Approximate values from a learned model for real and hypothetical materials (not first-principles results)

We ran an ML model of a dielectric-dependent hybrid + SOC on the BaTi₀.₂₅Hf₀.₇₅O₃/LaScO₃ heterojunction grown on BaTiO₃(001) (remark: this method failed a lab check) and found that its electron barrier from the first layer into the second is 1.92 eV.
We ran ML-r²SCAN on AgAl₈Au₅Ir₉Mn₈ in P4/mmm and found that its energy of formation is -0.63 eV per atom.
We ran ML-r²SCAN on C₃OY₆ in P2₁/m and found that its energy of formation is -0.99 eV per atom.
We ran ML-r²SCANh on BiLuO₃ (bismuth lutetium oxide) in Cc and found that its static permittivity is 21.4.
When P6/mmm YGa2(10-11) on R-3c Ba3W2O9(01-12) is calculated with ML-r²SCAN+rVV10 (remark: this method failed a lab check), the work of separation is 0.82 J/m².
We ran ML-r²SCAN+rVV10 on monolayer GeS on IrTe2 and found that its unrelaxed work of separation is 0.34 J/m².
When a-SiO₂/(V,Cs)Ox/a-HfO₂ (V:Cs = 75:25 in the interlayer) is calculated with ML-r²SCAN (remark: a learned potential made the glass; this method failed a lab check; the HfO2 is largely crystalline), the threshold shift is -0.878 V.
We ran ML-HSE06 + SOC on the CdSe₀.₆₈₇₅S₀.₃₁₂₅/Al₀.₂₅In₀.₇₅P heterojunction grown on GaSb(001) (remark: this method failed a lab check) and found that its electron barrier from the first layer into the second is 0.46 eV.
When AsRb₇Te₂ in Cm is calculated with ML-r²SCAN+rVV10, the energy of formation is -0.88 eV per atom.
When amorphous Si₂₄.₅Al₁₆.₄O₃₀.₁N₂₉ is calculated with ML-r²SCAN with HSE06's shift (remark: a learned potential made the glass; this method failed a lab check), the predicted Tauc gap is 5.12 eV.
We ran ML-r²SCAN0 on Sr₃₅ZnO₃₆ (strontium zinc oxide) in P3m1 (remark: without LO-TO splitting) and found that its top optical phonon is 505 cm⁻¹.
We ran ML-r²SCAN on Zn₇Ag₅Sb₁₅ (zinc silver antimonide) in Pmmm (remark: without LO-TO splitting) and found that its top optical phonon is 201 cm⁻¹.
We ran ML-r²SCAN on Al₂FeIr₂MgZr₂ in P4̄m2 and found that its plasma frequency is 2.42 eV.
We ran ML-HSE06 + SOC on AlSb/In0.9375Al0.0625As0.4375P0.5625 on InAs(001) (remark: this method failed a lab check) and found that its electron barrier from the first layer into the second is -1.04 eV.
We ran ML-r²SCAN on CsK₂PbF₈ (cesium potassium lead fluoride) in P2/m and found that its energy of formation is -2.47 eV per atom.
We ran ML-r²SCAN+rVV10 on 1L α-In₂Se₃ (tetrahedral In down)/VS₂ and found that its unrelaxed work of separation is 0.25 J/m².
When the (0001) surface of SrBiSbO6 in P312 is calculated with ML-r²SCAN, the ionization potential is 5.31 eV.
We ran ML-HSE on a-Te₅₁Si₂₅Ge₁₅Sb₉ (remark: a learned potential made the glass) and found that its predicted gap without tail states is 1.50 eV.
When ordered Hg₀.₂₅Zn₀.₇₅S in I4̄2m is calculated with ML-DD-RSH-CAM with spin-orbit coupling, the predicted band gap is 2.94 eV.
We ran ML-r²SCAN+rVV10 on a tetragonal ZrH₂(101)/cubic TlBr(100) stack (remark: this method failed a lab check) and found that its work of separation is 0.40 J/m².
When YGa2 on GaAs(110) is calculated with ML-r²SCAN with HSE06 band edges (remark: this method failed a lab check), the electron barrier is 0.50 eV.
When a-SiO₂/(Sr,Ta)Ox/a-HfO₂ (Sr:Ta = 50:50 in the interlayer) is calculated with ML-r²SCAN (remark: a learned potential made the glass; this method failed a lab check; the HfO2 is largely crystalline), the threshold shift is -0.639 V.
We ran ML-r²SCANh on K3NbO(AsO4)2 in Pnma (remark: without LO-TO splitting) and found that its top optical phonon is 994 cm⁻¹.
We ran ML-r²SCAN+rVV10 on a-Si₀.₇₉Sr₀.₂₁O₀.₆₂N₀.₇₈ (remark: a learned potential made the glass) and found that its density is 3.21 g/cm³.
When the (21-31) surface of KPt5 in P6/mmm is calculated with ML-r²SCAN, the work function is 4.45 eV.
We ran ML-r²SCAN+rVV10 on Cl₃N₃Ti in P1̄ and found that its shear modulus is 7.2 GPa.
When Sr₄HfZrAs₆ (strontium hafnium zirconium arsenide) in Cmc2₁ is calculated with ML-r²SCAN+rVV10, the bulk modulus is 54 GPa.
We ran ML-r²SCAN+rVV10 with HSE06 band edges on Li on Mg's site in Mg2TeSe in P3m1 (remark: further charges may be stable) and found that its transition level above valence band (+1/0) is 0.19 eV.
When the Sr-Y-Bi compound SrYBi₂ in P2₁/c is calculated with ML-r²SCAN, from the Fermi surface, the mean plasma frequency is 1.86 eV.
When the (102) face of NiMnSnSe₃ (nickel manganese tin selenide) in P2₁/m is calculated with ML-r²SCAN+rVV10, the surface energy is 0.40 J/m².
When HfV2O6 in C2/m is calculated with ML-r²SCAN+U and HSE06, the static permittivity is 13.6.
We ran ML-r²SCAN on ErPt₂Si₂ (erbium platinum silicide) in I4/mmm (remark: 4f levels left out) and found that its predicted band gap is 0.00 eV.